Machine-learning estimates, not calculations

The nearest-neighbour pair of a single Sn atom replacing Al and the Y_Al substitutional defect in α-Al2O3 was studied in ML-estimated HSE06, where its binding energy (positive if they attract) (Sn_Al(-1) + Y_Al(0) + 2 e⁻ → Sn_Al–Y_Al(-3)) equals 0.38 eV.

Within ML-predicted HSE06, a C_i interstitial beside substitutional carbon on the oxygen sublattice in alpha-quartz SiO2 [P3221] (remark: shallow levels aren't counted) is found to have a CBM-referenced depth of ε(+2/+1) of 6.06 eV.

A complex of substitutional scandium on the carbon sublattice and a nitrogen interstitial in 4H-SiC [P63mc] was studied in ML-predicted HSE06, where its pair binding energy at total charge +1 equals 1.8 eV.

The first-neighbour pair formed by the P_Hf substitutional defect and a single H interstitial in monoclinic HfO2 was studied in surrogate HSE06, where its binding energy associated with P_Hf(+1) + H_i(+1) → P_Hf–H_i(+2) equals 0.51 eV.

Within surrogate r2SCAN, interstitial Ni in the +2 charge state in ZrO2 (tetragonal) is found to have a migration enthalpy of 2.28 eV.

A complex of Ge at a site normally held by Si and a single Pt atom replacing Si at nearest-neighbour separation in silicon was studied in ML-HSE06, where its binding energy (attraction positive) for Ge_Si(0) + Pt_Si(0) → Ge_Si–Pt_Si(0) equals 0.1 eV.